Machine-learning estimates, not calculations

PdCoO2 (0001)/Co2MnGa (110) interface
functional: ML-predicted r²SCAN+rVV10
work of separation per unit area: 5.01 J m⁻²

InGaSb2 (112) [zincblende (110)]/Na3OCl (110) interface
functional: ML-predicted r²SCAN+rVV10
work of separation per unit area: 0.96 J m⁻²

P-43m Cu3VS4(110) on Fm-3m BaF2(110)
functional: ML-predicted r²SCAN+rVV10
work of separation per unit area: 0.63 J m⁻²

CuGaS2 (110)/Rb2TeCl6 (110) interface
functional: ML-predicted r²SCAN+rVV10
work of separation per unit area: 0.35 J m⁻²

R-3m PdCoO2(0001) on P63/mmc C(0001)
functional: ML-predicted r²SCAN+rVV10
work of separation per unit area: 1.44 J m⁻²

Fm-3m K2O(111) on Pnma MgB4(100)
functional: ML-predicted r²SCAN+rVV10
work of separation per unit area: 1.19 J m⁻²

Sc2O2S (0001)/RuSb2 (010) interface
functional: ML-predicted r²SCAN+rVV10
work of separation per unit area: 0.35 J m⁻²

NbAs (101)/Ti2GaC (0001) interface
functional: ML-predicted r²SCAN+rVV10
work of separation per unit area: 3.8 J m⁻²

Pm-3m YZn(100) on I4/mmm Ba2PbO4(112)
functional: ML-predicted r²SCAN+rVV10
remark: this method failed a lab check: work of separation
work of separation per unit area: 3.47 J m⁻²

Ta3N5 (110) (pseudobrookite type) with an Al3Sc (111) overlayer
functional: ML-predicted r²SCAN+rVV10
remark: this method failed its lab check
interface separation energy: 1.74 J m⁻²

Tm (0001)/Co2B (110) interface
functional: ML-predicted r²SCAN+rVV10
work of separation per unit area: 4.48 J m⁻²

ZrTe3 (001)/Y2C3 (110) interface
functional: ML-predicted r²SCAN+rVV10
work of separation per unit area: 1.78 J m⁻²

Gd2BiO2 (001)/HfW2 (111) interface
functional: ML-predicted r²SCAN+rVV10
work of separation per unit area: 3.36 J m⁻²

Ta2C (0001) (anti-CdI2 type) with a La (111) overlayer
functional: ML-predicted r²SCAN+rVV10
remark: this method has passed no lab check, and failed one on pairs that react
interface separation energy: 3.06 J m⁻²

Pm-3m TbMg(111) on I4/mcm V5Si3(110)
functional: ML-predicted r²SCAN+rVV10
work of separation per unit area: 2.93 J m⁻²

Pt (111)/ZrS2 (0001) interface
functional: ML-predicted r²SCAN+rVV10
remark: this method failed a lab check: work of separation
work of separation per unit area: 1.07 J m⁻²